* tetragonal CsGaO9Te2Zr3 (#122), (100) surface plane, from the bulk band edges: ML-HSE ionization potential (IP) 5.0 eV
* rhombohedral As6O24SrZr4 (#148), Si_As: ML-HSE (remark: further charges may be stable) trap level Et − Ev (-/0) 1.1 eV